# Properties predicted by machine learning

Task: estimate the ML-r²SCAN+U result for MgFeSc(P2O7)2 (P1) (at 300 K).
Answer: isotopically pure lattice thermal conductivity 3.06 W/(m K)

Task: estimate the ML-r2SCAN result for Br3RbSr (Cmcm, orthorhombic).
Answer: mean lattice thermal conductivity with one isotope of each element at 300 K by the Boltzmann equation in r2SCAN 0.52 W/(m K)

Task: estimate the ML-r2SCAN result for AlLaO6Te (P-31c, trigonal).
Answer: mean lattice thermal conductivity with one isotope of each element at 300 K by the Boltzmann equation in r2SCAN 7.8 W/(m K)

Task: estimate the ML-r2SCAN result for As15Be16BiP16Si16 (P1, triclinic).
Answer: mean lattice thermal conductivity with one isotope of each element at 300 K by the Boltzmann equation in r2SCAN 52 W/(m K)

Task: estimate the ML-r2SCAN result for Ga2Ag6Te3S3 (P21/c) (at 300 K).
Answer: isotopically pure lattice thermal conductivity 0.280 W/(m K)

Task: estimate the ML-r2SCAN result for F2O5Pa2Rb2 (I4/mmm, tetragonal) (calculated at 300 K).
Answer: isotopically pure lattice thermal conductivity 2.72 W/(m K)

Q: What does ML-r2SCAN give for AlTiTaN4 (Pnma)?
A: The mean lattice thermal conductivity with one isotope of each element at 300 K by the Boltzmann equation in r2SCAN is 6.5 W/(m K).

Task: estimate the ML-r²SCAN+U result for YNiO(PO4) (P-1) (at 300 K).
Answer: isotopically pure lattice thermal conductivity 4.0 W/(m K)

Task: estimate the ML-r2SCAN result for In2O7Sr4 (P2_1/c, monoclinic) (temperature: 300).
Answer: mean lattice thermal conductivity with one isotope of each element at 300 K by the Boltzmann equation in r2SCAN 1.45 W/(m K)

Q: What does ML-r2SCAN give for RbTi4VBi4O18 (P-31m)?
A: The mean lattice thermal conductivity with one isotope of each element at 300 K by the Boltzmann equation in r2SCAN is 1.67 W/(m K).

Task: estimate the ML-r2SCAN result for Fe2O6W (P2_1/c, monoclinic) (calculated at 300 K).
Answer: isotopically pure lattice thermal conductivity 4.6 W/(m K)

Q: What does ML-r²SCAN+U+rVV10 give for CsKCoBr4 (P21/m) (at 300 K)?
A: The isotopically pure lattice thermal conductivity is 0.35 W/(m K).